# Properties predicted by machine learning for materials that may not exist

[an ML model of the study of a defect (r²SCAN+rVV10, against HSE06's band edges)] HgGaSbTe (R3m), interstitial Li (remark: further charges may be stable): defect's formation energy in mid-gap, under the growth that favours it = 0.4 eV
[an ML model of the study of adsorption in HSE06+D4 (starting from r²SCAN's structures)] Li2EuGeSe4 (I-42m), (1 0 3) slab: adsorption energy of H by HSE06+D4 = -0.1 eV
[ML-r2SCAN] Sc2ZnO4 (P21/c) (remark: without LO-TO splitting): top optical phonon = 693 cm-1
[ML-r2SCAN] ScCr3Si (R3m): bulk modulus = 89 GPa